| formula | method | remark | formation energy [eV/atom] |
|---|---|---|---|
| amorphous Hf64Co36 oxide | ML-r²SCAN+rVV10 | a learned potential made the glass | -3.2 |